- NaBiMo2O8 (I-4): ML-r2SCAN shifted to the HSE06 gap threshold energy for direct absorption of 1 per micrometer 4.14 eV